Approximate values from a learned model for possibly hypothetical materials (not first-principles results)

ML-r²SCAN+rVV10 gives In4Sb3P in #25 an electron band mass of 0.050 m_e.
ML-r²SCAN predicts that LiCaGaF6 in P-31c has an electron band mass of 0.63 m_e.
ML-r²SCAN predicts that Ca3InSi3Sn2O14 in #2 has an electron band mass of 1.11 m_e.
ML-r²SCAN gives Au3Ta6Mg3S3O26 in #156 an electron band mass of 2.9 m_e.
ML-r²SCAN+rVV10 gives Ga2MnTe3S in #1 an electron band mass of 0.82 m_e.
ML-r²SCAN gives InAs3O9 in #148 an electron band mass of 0.43 m_e.
ML-r²SCAN gives Mg4P6O12Te in #217 an electron band mass of 1.67 m_e.
ML-r²SCAN+rVV10 gives In2Cd2Tl3Sb2I3Cl12 in #17 an electron band mass of 1.13 m_e.
ML-r²SCAN predicts that AgK2F6 in #139 has an electron band mass of 4.7 m_e.
ML-r²SCAN+rVV10 predicts that BiInBa2O in #11 has an electron band mass of 0.224 m_e.
ML-r²SCAN gives GaMg2NaS4 in #121 an electron band mass of 0.30 m_e.
ML-r²SCAN gives Cd2SrO3 in #71 an electron band mass of 0.232 m_e.
ML-r²SCAN+rVV10 gives Ag2NdTlS3 in #62 an electron band mass of 0.63 m_e.
ML-r²SCAN+U+rVV10 gives SiC6O4K2·3H2O in #15 an electron band mass of 7.1 m_e.
ML-r²SCAN+rVV10 gives tin hexaselenohypodiphosphate in #14 an electron band mass of 0.57 m_e.
ML-r²SCAN+rVV10 predicts that AlSiAsSe in #156 has an electron band mass of 0.46 m_e.
ML-r²SCAN+rVV10 gives TlNpMgY2Cl12 in #13 an electron band mass of 20.3 m_e.
ML-HSE06 with spin-orbit coupling where it matters, over all directions predicts that CdNaSbS3 in #15 (carriers: electrons) has an electron band mass of 0.54 m_e.
ML-r²SCAN gives BeCs2O2 in #139 an electron band mass of 0.47 m_e.
ML-r²SCAN gives RhBiSr2O6 in #12 an electron band mass of 1.00 m_e.
ML-r²SCAN gives LaSnF7 in P21 an electron band mass of 0.92 m_e.
ML-r²SCAN predicts that Li2Ca2V6O18·8H2O in P-1 has an electron band mass of 12.5 m_e.
ML-r²SCAN predicts that Be2SSe in #122 has an electron band mass of 0.39 m_e.
ML-r²SCAN+rVV10 gives RbLiAlSe2F7 in P2 an electron band mass of 2.20 m_e.
ML-r²SCAN gives Ac3Ag25O18 in #147 an electron band mass of 0.83 m_e.
ML-r²SCAN+rVV10 predicts that C9H10AgClN6O4 in #2 has an electron band mass of 6.6 m_e.
ML-r²SCAN gives PdAgTl2F8 in #15 an electron band mass of 3.0 m_e.
ML-r²SCAN predicts that P2O9S2 in #35 has an electron band mass of 1.14 m_e.
ML-r²SCAN gives CdCo2CaF8 in #119 an electron band mass of 0.60 m_e.
ML-r²SCAN+rVV10 gives CrSr2N4O4F11 in #13 an electron band mass of 21.7 m_e.
ML-r²SCAN predicts that K2AsHF6 in #1 has an electron band mass of 2.8 m_e.
ML-r²SCAN predicts that Mg2(PO4)(OH)·3H2O in #14 has an electron band mass of 0.49 m_e.